Task: estimate the ML-DFT-r2SCAN result for the (001) surface of CuZnGaTe3 (space group Cm).
Answer: surface energy γ 0.40 J/m²